Surrogate-model predictions for materials that may not exist.

## Ti3W gate electrode on a-ZrO2
ML-DFT (r2SCAN) results
remark: a learned potential made the glass; this method failed a lab check
effective work function: 3.8 eV

## Pd2SiAs [P21/c], (100) surface
ML-DFT (r2SCAN) results
work function: 4.9 eV

## amorphous Sb23In15Se62
ML-r2SCAN+rVV10 results
remark: a learned potential made the glass
Young's modulus: 24 GPa

## Fe5CoGaGe [P4/mmm, tetragonal], (101)-oriented surface
ML-DFT (r2SCAN) results
work function: 4.3 eV

## ZrTi4Ag7Bi2Sb [I4/m, tetragonal], (100)-oriented surface
ML-DFT (r2SCAN) results
work function: 4.2 eV

## cubic iridium(111)/orthorhombic tantalum(V) nitride (001)
ML-r2SCAN+rVV10 results
remark: this method failed a lab check
work of separation: 2.4 J/m²

## AlTiSbO6 [P312, trigonal]
ML-DFT (r2SCAN) results
mean lattice thermal conductivity with one isotope of each element at 300 K by the Boltzmann equation in r2SCAN: 14 W/(m K)

## purple plague (111)/1L antimonene junction
ML-r2SCAN+rVV10 results
unrelaxed work of separation: 0.9 J/m²

## ScNb8Co9Ni3Sn9 [P31m, trigonal]
ML-DFT (r2SCAN) results
shear modulus: 83 GPa

## Na3As [P63/mmc, hexagonal]
ML-DFT (r2SCAN) results
mean lattice thermal conductivity with one isotope of each element at 300 K by the Boltzmann equation in r2SCAN: 1.4 W/(m K)

## CuInSiS4 [I-4, tetragonal], S-site C (C_S), in the growth that favours it most
ML-r2SCAN with HSE06 band edges results
remark: further charges may be stable
formation energy with Fermi level in mid gap: 3.5 eV

## Ga4CoAg [Im-3m, cubic]
ML-r2SCAN+rVV10 results
shear modulus: 39 GPa

## SrNa2S2 [I41/amd, tetragonal]
ML-TASK results
predicted band gap: 4.8 eV

## indium(101)/1L h-BN junction
ML-r2SCAN+rVV10 results
unrelaxed work of separation: 0.3 J/m²

## MgHfCo2 [P4/mmm, tetragonal], (212)-oriented surface
ML-DFT (r2SCAN) results
work function: 3.8 eV

## CsRb2VTe4 [P212121]
ML-r2SCAN and r2SCAN+rVV10 results
electronic permittivity: 5.6

## crystalline W3TaC4 on amorphous Al2O3
ML-DFT (r2SCAN) results
remark: a learned potential made the glass; this method failed a lab check
effective work function: 4.0 eV

## K2BaMn5GeO16 [P21]
ML-r2SCAN+rVV10 results
bulk modulus: 60 GPa

## LiZnCd2Fe3Ag2S9 [Cm, monoclinic]
ML-hybrid DFT (HSE06) results
formation energy: -0.7 eV/atom

## GaPSb (50% Sb)/InGaP (12.5% In) interface grown on AlAs0.9375P0.0625(001)
ML-HSE06 + spin-orbit coupling results
remark: this method failed a lab check
hole barrier from the first layer into the second: 0.7 eV

## lead hafnate/potassium niobate interface grown on Sr0.5Pb0.5SnO3(001)
an ML model of a dielectric-dependent hybrid + spin-orbit coupling results
remark: this method failed a lab check
electron barrier from the first layer into the second: -1.2 eV

## Er3Ni7B2 [P63/mmc, hexagonal], neutral vacancy on the B sublattice (V_B), B-rich
ML-DFT (r2SCAN) results
formation energy: 1.7 eV

## crystalline RuTa gate electrode on a-ZrO2, interfacial oxygen 2 nm⁻²
ML-DFT (r2SCAN) results
remark: a learned potential made the glass; this method failed a lab check
effective work function: 4.0 eV

## Y3Al4Zn27Cu13Au10 [C2/m, monoclinic]
ML-DFT (r2SCAN) results
predicted band gap: 0.0 eV